Machine-learning estimates, not calculations

Crystal & Functional & Ideal work of separation (W_sep) [J m⁻²] \\
\hline
cubic Ag (111)/cubic V3Ge (100) interface & estimated r2SCAN+rVV10 & 2.37 \\